- PH$_{4}$Cs$_{2}$Be$_{2}$I$_{7}$ in P$\bar{1}$, no. 2: ML-r2SCAN meta-GGA hole effective mass 2.76 m_0
- Ca$_{3}$Mn$_{2}$Sb$_{3}$I$_{7}$ in Pbca, no. 61: ML-r²SCAN+rVV10 heat of formation -1.17 eV per atom
- SiSe in Imma, no. 74: ML-r²SCAN+rVV10 estimated VBM–CBM gap 0.18 eV
- ZnS(110) (F$\bar{4}$3m) on a CaSnO$_{3}$(001) (Pnma) substrate: ML-r²SCAN+rVV10 with HSE06 band edges hole barrier from ZnS into CaSnO$_{3}$ 1.91 eV
- a-Sn–Si–Zn–In–O (13.6 at.% Sn, 9.9 at.% Si, 6.6 at.% Zn, 6.6 at.% In and 63.4 at.% O): ML-r²SCAN+rVV10 (remark: a learned potential made the glass) volumetric mass density 5.32 g cm⁻³
- Zr2Os5B2Sb in P4/mbm: ML-r2SCAN meta-GGA Drude plasma energy ħΩ_p 2.59 eV
- La$_{3}$Zr$_{7}$B$_{6}$N$_{4}$ in C2/m, no. 12: ML-r2SCAN meta-GGA ρ(300 K) 71 micro-ohm cm
- a-SnGeTeSe (atomic ratio Sn:Ge:Te:Se = 7:55:13:25): ML-r²SCAN+rVV10 (remark: a learned potential made the glass) volumetric mass density 5.25 g cm⁻³
- a-GaGeTe (atomic ratio Ga:Ge:Te = 11:44:45): ML-r²SCAN+D3 (remark: a learned potential made the glass) estimated band gap excluding tail states 1.07 eV
- Ba2TiS4 in P21/m, Nb on Ti's site: ML-DD-RSH-CAM (remark: further charges may be stable) trap level E$_{t}$ − E$_{v}$ (+1/0) 2.88 eV
- Fe7Cu in Im-3m, (100) surface: ML-r2SCAN meta-GGA work function 3.91 eV
- Re(10$\bar{1}$0) (P6$_{3}$/mmc) on BaTiSi$_{3}$O$_{9}$(0001) (P$\bar{6}$c2): ML-r²SCAN+rVV10 (remark: this method failed a lab check) work of separation 2.30 J/m2
- monolayer WSSe (S side down)/TaN(110): ML-r²SCAN+rVV10 unrelaxed work of separation W$_{sep}$ 1.47 J/m2
- BaGa$_{3}$Sn in I4mm, no. 107: ML-r2SCAN meta-GGA heat of formation -0.46 eV per atom
- fcc Pt, isolated S solute atom: ML-r2SCAN meta-GGA heat of solution with respect to the pure elemental solute 1.76 eV
- Ti$_{2}$Pb$_{2}$N(0001) slab in P$\bar{3}$m1, no. 164: ML-r²SCAN+rVV10 work function 4.51 eV